{"compound": "film of cubic ScSe(100) on thortveitite-type In2Si2O7(010)", "method": "ML-r²SCAN+rVV10", "remark": "this method failed a lab check", "separation work [J m⁻²]": 2.08}
{"compound": "TaIr/O-terminated diamond(001)", "method": "ML-r²SCAN", "γ_int [J m⁻²]": -2.35}
{"compound": "Sr2Sn3O8", "space_group": "C2/m", "method": "ML-r²SCAN", "optical permittivity ε_opt": 3.41}
{"compound": "hexagonal Co2In3Sc3Zn", "space_group": "P-6", "method": "ML-r²SCAN", "formation enthalpy [eV/atom]": -0.37}
{"compound": "orthorhombic CaGeO4Zn", "space_group": "Pnma", "system": "vanadium substitutional on Zn", "method": "ML-r²SCAN with HSE06 band edges", "remark": "further charges may be stable", "(+/0) level relative to the valence band maximum [eV]": 3.71}
{"compound": "tetragonal AuBaIrZn2", "space_group": "I4mm", "method": "ML-r²SCAN", "modulus of rigidity [GPa]": 24.4}
{"compound": "tetragonal O5Pb3Zr", "space_group": "I4mm", "system": "evaluated at temperature T = 300 K", "method": "ML-r²SCAN", "isotopically pure lattice thermal conductivity [W m⁻¹ K⁻¹]": 2.10}
{"compound": "CsLi3Lu2O5", "space_group": "Cmcm", "system": "(130) surface", "method": "ML-r²SCAN", "ionization potential (IP) [eV]": 3.67}
{"compound": "Ni2P/Ge(001)", "method": "ML-r²SCAN with HSE06 band edges", "remark": "this method failed a lab check", "ΦBn [eV]": 0.62}
{"compound": "non-crystalline Si0.68La0.32O1.48N0.24", "method": "ML-HSE06", "remark": "a learned potential made the glass", "estimated bandgap with tail states [eV]": 4.81}
{"compound": "rhombohedral Ag3BrSe3Te", "space_group": "R3m", "method": "ML-r²SCAN+rVV10", "estimated band gap [eV]": 1.09}
{"compound": "non-crystalline ZrO2-Y2O3 (molar ratio 75.8:24.2)", "method": "ML-r²SCAN+rVV10", "remark": "a learned potential made the glass", "E-modulus [GPa]": 131}